Estimated by a model fitted to DFT

crystal & system & functional & remark & result \\
\hline
SiGe, ordered as zinc blende (the real alloy is random) & 1NN complex of Cd on the Ge sublattice with one As atom in place of a host Si atom & ML-estimated HSE06 & shallow levels aren't counted & transition level for 0/-1 relative to the VBM 0.19 eV \\
alpha-quartz SiO2 & Si_i defect in the first coordination shell of N at an interstitial site & ML-HSE06 & shallow levels aren't counted & +2/+1 charge-state transition energy above the VBM 0.7 eV \\
baddeleyite (ZrO2) & S_O-C_i pair & ML-predicted HSE06 & shallow levels aren't counted & thermodynamic charge transition level (+1/0) from the valence band 2.96 eV \\
m-HfO2 & Mo_Hf-V_Hf pair & ML-predicted HSE06 & shallow levels aren't counted & +2/+1 level relative to the VBM 1.09 eV \\